Estimates for ideal, clean interfaces

## TlBiTe<sub>2</sub>(0001) on top of PbI<sub>2</sub>(0001) [4H polytype]
ML-estimated r2SCAN+rVV10 results
work of interfacial separation: 0.23 J/m²

## Ti<sub>5</sub>Al<sub>2</sub>C<sub>3</sub>(0001) on top of cubic GeTe(100)
ML-estimated r2SCAN+rVV10 results
remark: this method failed a lab check: work of separation
work of interfacial separation: 3.22 J/m²

## TiW(100) [bcc (100)] on top of MgO(100)
ML-estimated r2SCAN+rVV10 results
remark: this method failed a lab check: work of separation
work of interfacial separation: 0.9 J/m²

## Ga(111) on top of Ti<sub>2</sub>AlC(0001)
ML-estimated r2SCAN+rVV10 results
work of interfacial separation: 3.79 J/m²

## Ca(111) bonded to C54-structured TiSi<sub>2</sub>(010)
ML-estimated r2SCAN+rVV10 results
remark: this method has passed no lab check, and failed one on pairs that react
work of separation (WoS): 2.03 J/m²

## P4/mmm CuAu(101) on Fm-3m CaS(100)
ML-estimated r2SCAN+rVV10 results
remark: this method failed a lab check: work of separation
work of interfacial separation: 0.89 J/m²

## hexagonal NbN(10-10) on top of NbB<sub>2</sub>(10-11)
ML-estimated r2SCAN+rVV10 results
work of interfacial separation: 2.3 J/m²

## Pd<sub>3</sub>Sn(100) on top of MnAl(001)
ML-estimated r2SCAN+rVV10 results
work of interfacial separation: 4.81 J/m²

## P63/mmc Cr2AlC(10-10) on P42/mnm TiO2(110)
ML-estimated r2SCAN+rVV10 results
remark: this method failed a lab check: work of separation
work of interfacial separation: 1.39 J/m²

## P6/mmm YGa2(10-11) on P63mc MoN(10-11)
ML-estimated r2SCAN+rVV10 results
work of interfacial separation: 3.11 J/m²

## Fm-3m ThP(100) on C2/c V2Se9(110)
ML-estimated r2SCAN+rVV10 results
remark: this method failed a lab check: work of separation
work of interfacial separation: 1.46 J/m²

## Fm-3m NbN(100) on P63/mmc Os(0001)
ML-estimated r2SCAN+rVV10 results
work of interfacial separation: 3.75 J/m²